Machine-learning estimates, not calculations

formula  functional  remark  ideal work of separation [J/m^2]
Pm-3m TiTc(110) on I41/amd MoB(001)  estimated r2SCAN+rVV10  -  5.5
P6₄22 TaSi₂(0001)/Pm3̄m ZrRh₃(111) junction  estimated r2SCAN+rVV10  -  5.2
P6₃/mmc Pt₂B(0001)/Imma BaPbO₃(110) junction  estimated r2SCAN+rVV10  this method failed a lab check: work of separation  1.8
La(001) deposited on lithiophosphate-type Li₃PO₄(110)  estimated r2SCAN+rVV10  this method failed a lab check: a work of adhesion's change between two substrates  0.5
Pm3̄n Mo₃Ge(111)/R3̄m NaInSe₂(011̄2) junction  estimated r2SCAN+rVV10  this method failed a lab check: work of separation  2.1
Pm3̄m LaPd₃(110)/I4/mcm Ta₅Ge₃(110) junction  estimated r2SCAN+rVV10  -  3.7
P6̄m2 MoP(0001)/Fm3̄m Pd(111) junction  estimated r2SCAN+rVV10  -  4.7
I4̄ Ti₃Ge(110)/Pm3̄n Nb₃Sn(100) junction  estimated r2SCAN+rVV10  -  3.4